Rough figures, taken from calculations and perturbed at random.

According to approximate DFT-r2SCAN, the free energy change per solute atom on segregation from the bulk to grain boundaries for Cl in Ni at 750 K equals about -1.07 eV.
With approximate DFT-r2SCAN, the free energy change per solute atom on segregation from the bulk to grain boundaries for carbon in silver at 750 K is -0.30 eV.
For reference, the approximate DFT-r2SCAN free energy change per solute atom on segregation from the bulk to grain boundaries for Ag in Ir at 850 K is about -0.68 eV.
If approximate DFT-r2SCAN is used for C in Ni at 650 K, the resulting free energy change per solute atom on segregation from the bulk to grain boundaries is about -0.68 eV.
Approximate DFT-r2SCAN free energy change per solute atom on segregation from the bulk to grain boundaries for gold in iridium at 800 K: about -0.63 eV.
The approximate DFT-r2SCAN data give the free energy change per solute atom on segregation from the bulk to grain boundaries for In in Pt at 850 K as -0.10 eV.
Here the free energy change per solute atom on segregation from the bulk to grain boundaries for Au in Ni at 400 K is given by approximate DFT-r2SCAN as about -0.8 eV.
Our approximate DFT-r2SCAN estimate of the free energy change per solute atom on segregation from the bulk to grain boundaries for bromine in silver at 650 K is about -0.50 eV.
Q: What is the approximate DFT-r2SCAN free energy change per solute atom on segregation from the bulk to grain boundaries for thallium in aluminum at 450 K? A: -0.9 eV.
When F in Au at 600 K is treated with approximate DFT-r2SCAN, the free energy change per solute atom on segregation from the bulk to grain boundaries is -0.35 eV.
The approximate DFT-r2SCAN number for the free energy change per solute atom on segregation from the bulk to grain boundaries of Ru in Cu at 600 K is about -0.48 eV.
Using approximate DFT-r2SCAN, we find that the free energy change per solute atom on segregation from the bulk to grain boundaries for niobium in titanium at 600 K is about -0.4 eV.
What does approximate DFT-r2SCAN give for the free energy change per solute atom on segregation from the bulk to grain boundaries of manganese in iridium at 850 K? -0.18 eV.
With exchange and correlation described by approximate DFT-r2SCAN, the free energy change per solute atom on segregation from the bulk to grain boundaries for chromium in gold at 800 K is about 0.0 eV.
